Estimated by a model fitted to DFT

crystal; method; ideal work of separation (W_sep) [J m-2]
I-42d CuAlSe2(101) on P4mm BaTiO3(110); estimated r2SCAN+rVV10; 1.3